P63/mmc MoTe2(0001) on Cmcm InPO4(010) was studied in ML-r2SCAN+rVV10 (remark: this method failed a lab check), where its work of separation equals 0.3 J/m².
PtSn(10-11)/La4Ti3O12(0001) was studied in ML-r2SCAN+rVV10 (remark: this method failed a lab check), where its work of separation equals 1.2 J/m².
P63/mcm Zr5Al3C(10-10) on I4mm Pb2ZrTiO6(100) [perovskite (110)], fit 2 was studied in ML-r2SCAN+rVV10 (remark: this method failed a lab check), where its work of separation equals 2.5 J/m².
Within ML-r2SCAN+rVV10, P4132 Mo3Al2C(100) on P6222 NbSi2(0001) (remark: this method failed a lab check) is found to have a work of separation of 4.3 J/m².